formula  symmetry  case  method  remark  result
β-Ga$_2$O$_3$/β-AlGaO$_3$ heterostructure on β-Al$_{0.75}$In$_{0.25}$GaO$_3$(010)  -  -  an ML model of a dielectric-dependent hybrid + spin-orbit coupling  this method failed a lab check  conduction-band edge of β-AlGaO$_3$ above that of β-Ga$_2$O$_3$ 1.09 eV
Zn$_2$Ni$_5$As  Cmmm, no. 65  -  ML-DFT-r2SCAN  -  intraband plasma energy at the r2SCAN level 3.77 eV
ZrCu$_5$ on AlGaAs$_2$(110)  -  -  ML-r2SCAN with HSE06 band edges  this method failed a lab check  n-type Schottky barrier height 0.76 eV
In$_4$Pt$_4$Ca (11$\bar{2}$0)  P6$_3$/mmc, no. 194  -  ML-DFT-r2SCAN  -  vacuum work function 4.13 eV
NbS$_2$ contact to PtSe$_2$ monolayer  -  -  ML-r2SCAN+rVV10 with HSE06 band edges  this method failed a lab check  n-type Schottky barrier height 1.56 eV
Al$_{16}$P$_8$I$_{13}$Br$_{11}$  P1, no. 1  -  ML-DFT-r2SCAN  -  E$_{form}$ -0.91 eV/atom
AlIrLa2Ni8  No. 65  -  ML-DFT-r2SCAN  -  plasma frequency 2.87 eV
AuGaIn$_3$Zr$_4$Yb (221)  P4/mcc, no. 124  -  ML-DFT-r2SCAN  -  vacuum work function 3.87 eV
Cu$_2$Fe$_2$Y$_4$Sr$_6$O$_{17}$  C2, no. 5  -  ML-r2SCAN, quasi-harmonic to first order  -  mean linear thermal expansion coefficient at 300 K from r2SCAN 11.3 ppm/°C
crystalline Ti$_3$AlN$_4$ gate on a-ZrO$_2$  -  -  ML-DFT-r2SCAN  a learned potential made the glass  ideal work of separation with unrelaxed surfaces 2.24 J m-2
Er6Sc4In5Co2Mo5  Cmmm  (131) surface  an ML model of the study of adsorption in HSE06+D4 (starting from r2SCAN's structures)  -  adsorption energy of hydrogen from HSE06 with the D4 dispersion correction -1.30 eV
Hf$_3$In$_4$O$_{12}$  P$\bar{1}$, no. 2  -  ML-DFT-r2SCAN  -  isotopically pure average lattice thermal conductivity at 300 K (r2SCAN, BTE) 2.97 W m-1 K-1
H-phase AlTi$_2$N  -  N diffusion via vacancies, path: the easiest  ML-r2SCAN on a learned potential's paths  -  barrier height for migration 3.65 eV
amorphous Al58Y30Si12 oxynitride with 29% N  -  -  ML-r2SCAN+rVV10  a learned potential made the glass  energy of formation from the elements -2.79 eV/atom
ScInS3  Cmc21  Mg on Sc's site  ML-r2SCAN+rVV10 with HSE06 band edges  further charges may be stable  ε(0/-1) − E$_v$ 0.20 eV
Cu$_2$Si  P$\bar{3}$m1, no. 164  -  ML-DFT-r2SCAN  -  modulus of rigidity (G) 41.9 GPa
Sc2Ni5B4  C2/m  (20-1) surface  ML-BEEF-vdW, on RPBE's structures  -  energy of adsorption E$_{ad}$ of hydrogen at the BEEF-vdW level -0.61 eV
crystalline NbZr gate on a-Al$_2$O$_3$  -  -  ML-DFT-r2SCAN  a learned potential made the glass; this method failed a lab check  effective metal work function 3.70 eV
TiMnGdNaO$_6$  Pc, no. 7  -  ML-DFT-r2SCAN  -  E$_{form}$ -2.88 eV/atom
ZnAu$_3$La$_2$Ge$_4$  P$\bar{4}$m2, no. 115  -  ML-DFT-r2SCAN  -  E$_{form}$ -0.62 eV/atom
CuGa$_2$ on 6H-SiC(0001)  -  -  ML-DFT-r2SCAN  -  interfacial energy γ 1.40 J m-2
SnTi$_3$N  Cmcm, no. 63  -  ML-DFT (LDA)  -  E$_{form}$ -1.17 eV/atom
Co$_2$GdSiC (112)  Cmcm, no. 63  -  ML-DFT-r2SCAN  -  ΔE_C* (r2SCAN) 1.78 eV
Sn$_3$Ga$_4$CaSr$_2$  P$\bar{4}$m2, no. 115  -  ML-DFT-r2SCAN  -  plasma frequency 4.15 eV